Surrogate-model predictions

2H-MoS2 (P63/mmc), Al on Mo's site next to Si on Mo's site; surrogate HSE06; binding energy E_b (positive means attraction) for Fermi energy at the valence band edge: 0.39 eV
rock-salt MgO, hydrogen–manganese complex (Hᵢ–Mnᵢ); ML-predicted HSE06; binding energy E_b (positive means attraction) for Fermi energy at the valence band edge: -1.35 eV
cubic In₂O₃, vacancy–beryllium complex (V_{In}–Beᵢ); estimated HSE06; binding energy E_b (positive means attraction) for V_{In}²⁻ + Beᵢ²⁺ ⇌ (V_{In}-Beᵢ)⁰: 3.72 eV
monoclinic InGaZnO₄ (P2/m, No. 10), manganese–manganese complex (Mn_{Ga}–Mn_{In}), alloy in an ordered configuration; ML-estimated HSE06; binding energy E_b (positive means attraction) for Mn_{Ga}⁰ + Mn_{In}⁰ ⇌ (Mn_{Ga}-Mn_{In})⁰: 0.17 eV